Machine-learning estimates, not calculations

Crystal, Functional, Remark, Interfacial work of separation [J/m2]
rhombohedral PtTe (0001)/orthorhombic SnS (100) interface, ML-estimated r2SCAN+rVV10, this method failed a lab check: work of separation, 0.42